ML-r2SCAN+rVV10 gives tetragonal TiTl3In2Cl13 [P-4, #81] an energy of formation of -1.45 eV per atom.

ML-DFT-r2SCAN gives ZnNiAsRuF10 [C2/c] an energy of formation of -2.09 eV per atom.